MgIn3Cu5NiSb4 [P21/c] / ML-r2SCAN / ρλ: 21.6 ×10⁻¹⁶ Ω m²
PdGa3 [Pm-3m] / ML-r2SCAN / ρλ: 8.6 ×10⁻¹⁶ Ω m²
HfZr2RhPt2In3 [Amm2] / ML-r2SCAN / ρλ: 27.6 ×10⁻¹⁶ Ω m²
SiNi2As2 [Pmmm] / ML-r2SCAN / ρλ: 13.8 ×10⁻¹⁶ Ω m²
Mo3FeCo2C [Fd-3m] / ML-r2SCAN / ρλ: 18.0 ×10⁻¹⁶ Ω m²
Mg2Pd6Si [P42/mnm] / ML-r2SCAN / ρλ: 17.9 ×10⁻¹⁶ Ω m²
Y3Cu2Al7 [R-3m] / ML-r2SCAN / ρλ: 19.5 ×10⁻¹⁶ Ω m²
Nb4SiC2 [Cmcm] / ML-r2SCAN / ρλ: 21.0 ×10⁻¹⁶ Ω m²
Ca2Ag4GaP3 [P-4m2] / ML-r2SCAN / ρλ: 25.4 ×10⁻¹⁶ Ω m²
Mg8Pd2Pt [Immm] / ML-r2SCAN / ρλ: 13.3 ×10⁻¹⁶ Ω m²
Sr2NiMn3 [Fmmm] / ML-r2SCAN / ρλ: 30.3 ×10⁻¹⁶ Ω m²
Ca3GaGe12 [P4/mmm] / ML-r2SCAN / ρλ: 15.9 ×10⁻¹⁶ Ω m²
Zr5TiGa3 [P63/mcm] / ML-r2SCAN / ρλ: 20.5 ×10⁻¹⁶ Ω m²
VMo6 [R-3m] / ML-r2SCAN / ρλ: 7.9 ×10⁻¹⁶ Ω m²
ThVS4 [P2/m] / ML-r2SCAN+rVV10 / ρλ: 126 ×10⁻¹⁶ Ω m²
YLaIr4 [F-43m] / ML-r2SCAN / ρλ: 30.9 ×10⁻¹⁶ Ω m²
AgAuSbTe3 [P4mm] / ML-r2SCAN+rVV10 / ρλ: 18.8 ×10⁻¹⁶ Ω m²
SnPt5Ag [P4/mmm] / ML-r2SCAN / ρλ: 9.1 ×10⁻¹⁶ Ω m²
Ta4RuSc3 [Pmmm] / ML-r2SCAN / ρλ: 14.3 ×10⁻¹⁶ Ω m²
Cr8P3N4 [P2] / ML-r2SCAN / ρλ: 52.9 ×10⁻¹⁶ Ω m²
Sr2InNiAgPt3 [P21/m] / ML-r2SCAN / ρλ: 23.4 ×10⁻¹⁶ Ω m²
Sr3Sc6Nb2S10 [P-3m1] / ML-r2SCAN / ρλ: 35.0 ×10⁻¹⁶ Ω m²
Y2TaPt3Si4 [P-4m2] / ML-r2SCAN / ρλ: 25.6 ×10⁻¹⁶ Ω m²
Y4ScMg3 [P4/mmm] / ML-r2SCAN / ρλ: 23.6 ×10⁻¹⁶ Ω m²
Na3CuCo3 [C2/m] / ML-r2SCAN / ρλ: 26.9 ×10⁻¹⁶ Ω m²
GaZrInAl [Pmmm] / ML-r2SCAN / ρλ: 11.8 ×10⁻¹⁶ Ω m²
La7Y3N8O2 [Pc] / ML-r2SCAN / ρλ: 40.7 ×10⁻¹⁶ Ω m²
Pd6Sn2P [P-62m] / ML-r2SCAN / ρλ: 22.8 ×10⁻¹⁶ Ω m²
SrMg9Al2 [I41/amd] / ML-r2SCAN / ρλ: 24.3 ×10⁻¹⁶ Ω m²
Sc3Pd4In4 [Immm] / ML-r2SCAN / ρλ: 17.4 ×10⁻¹⁶ Ω m²
Ca2CsIrTe2 [Pmmm] / ML-r2SCAN / ρλ: 62.1 ×10⁻¹⁶ Ω m²
AuLa2Rh [P63/mmc] / ML-r2SCAN / ρλ: 24.2 ×10⁻¹⁶ Ω m²